# Learned estimates of DFT results for possibly hypothetical materials (not simulated directly)

Mo$_{5}$Nb$_{2}$Sc (space group No. 10) by ML-r²SCAN => degree of spin polarization of the current -1 %
MoZn$_{3}$Zr$_{2}$ (space group No. 166) by ML-r²SCAN => degree of spin polarization of the current -1 %
In$_{3}$MnNi$_{9}$Rh$_{3}$V$_{2}$ (space group No. 65) by ML-r²SCAN => degree of spin polarization of the current 12 %
Eu2SnSi2O7 (space group Cm) by ML-r²SCAN => degree of spin polarization of the current 83 %
Co$_{2}$Sn$_{4}$YbZn$_{6}$ (space group No. 71) by ML-r²SCAN => degree of spin polarization of the current 33 %
Eu$_{4}$F$_{10}$Rb (space group No. 139) by ML-r²SCAN => degree of spin polarization of the current 100 %
Co$_{3}$Ga$_{2}$ (space group No. 166) by ML-r²SCAN => degree of spin polarization of the current 73 %
Sn$_{6}$V$_{6}$Zr (space group No. 71) by ML-r²SCAN => degree of spin polarization of the current -2 %